Estimated by a model fitted to DFT

estimated r2SCAN+rVV10 run on Rh(111) on VB(111) (CrB structure) (remark: this method has passed no lab check, and failed one on pairs that react) finished: work of separation = 5.1 J/m²
estimated r2SCAN+rVV10 run on Si3N4(10-10) (P6_3/m)/MgBe2N2(0001) (P-3m1) finished: work of separation = 2.7 J/m²
estimated r2SCAN+rVV10 run on Ta4N5(001) (I4/m)/ZnO2H2(001) (P2_12_12_1) (remark: this method failed a lab check: work of separation) finished: work of separation = 1.8 J/m²
estimated r2SCAN+rVV10 run on Im-3m W(110) on P-4m2 InGaP2(100) [zincblende (110)] (remark: this method failed a lab check: work of separation) finished: work of separation = 3.1 J/m²
estimated r2SCAN+rVV10 run on NiGe(001) (Pnma)/ZrO2(100) (P4_2/nmc) (remark: this method failed a lab check: work of separation) finished: work of separation = 1.5 J/m²
estimated r2SCAN+rVV10 run on TaP(001) (I4_1md)/NbAu2(11-20) (P6/mmm) finished: work of separation = 4.6 J/m²
estimated r2SCAN+rVV10 run on Pt2Ge(10-10) (P-62m)/RuGe(110) (P2_13) (remark: this method failed a lab check: work of separation) finished: work of separation = 2.9 J/m²
estimated r2SCAN+rVV10 run on ZrC(100) (Fm-3m)/C(110) (Fd-3m) (remark: this method failed a lab check: work of separation) finished: work of separation = 2.3 J/m²
estimated r2SCAN+rVV10 run on NiSi(011) (Pnma)/Ba2HfS4(001) (I4/mmm) (remark: this method failed a lab check: work of separation) finished: work of separation = 1.2 J/m²
estimated r2SCAN+rVV10 run on Pna21 CdP2(010) on Fm-3m Li2Te(110) finished: work of separation = 0.5 J/m²
estimated r2SCAN+rVV10 run on Ni3B(010) (Pnma)/BaCu2O2(101) (I4_1/amd) (remark: this method failed a lab check: work of separation) finished: work of separation = 1.6 J/m²
estimated r2SCAN+rVV10 run on Sb2S3(100) (Pnma)/SrTa2O6(100) (Pnma) finished: work of separation = 0.6 J/m²
estimated r2SCAN+rVV10 run on V2AlC(10-10) (P6_3/mmc)/Ca2AsI(10-14) (R-3m) (remark: this method failed a lab check: work of separation) finished: work of separation = 0.9 J/m²
estimated r2SCAN+rVV10 run on Ir4Si5(001) (P2_1/m)/Ca2GeO4(101) (Pnma) (remark: this method failed a lab check: work of separation) finished: work of separation = 1.5 J/m²
estimated r2SCAN+rVV10 run on LaSn3(110) (Pm-3m)/ScPt3(100) (Pm-3m) finished: work of separation = 3.1 J/m²
estimated r2SCAN+rVV10 run on V2AlC(0001) (P6_3/mmc)/MgCu2(111) (Fd-3m) finished: work of separation = 4.5 J/m²
estimated r2SCAN+rVV10 run on Ti2O(10-10) (P-3m1)/CaWO4(101) (I4_1/a) (remark: this method failed a lab check: work of separation) finished: work of separation = 1.7 J/m²
estimated r2SCAN+rVV10 run on Pnnm Zr2Se(010) on Fm-3m AcH2(111) finished: work of separation = 1.6 J/m²
estimated r2SCAN+rVV10 run on MoB(001) (I4_1/amd)/Cs2PtCl6(100) (Fm-3m) (remark: this method failed a lab check: work of separation) finished: work of separation = 0.2 J/m²
estimated r2SCAN+rVV10 run on P63/mmc Pt2Si3(0001) on I4/mmm Y2BiO2(101) finished: work of separation = 1.8 J/m²
estimated r2SCAN+rVV10 run on LaSe(100) (Fm-3m)/BeF2(10-11) (P3_121) (remark: this method failed a lab check: work of separation) finished: work of separation = 1 J/m²
estimated r2SCAN+rVV10 run on Cd(0001) on Ti-ended CaTiO3(010) (orthorhombic perovskite structure) (remark: this method failed a lab check: a work of adhesion's change between two substrates) finished: work of separation = 0.6 J/m²
estimated r2SCAN+rVV10 run on Sb(0001) on CaMoO4(001) (scheelite structure) (remark: this method failed a lab check: a work of adhesion's change between two substrates) finished: work of separation = 0.3 J/m²
estimated r2SCAN+rVV10 run on ZrB2(0001) (P6/mmm)/HoMg(100) (Pm-3m) finished: work of separation = 4.1 J/m²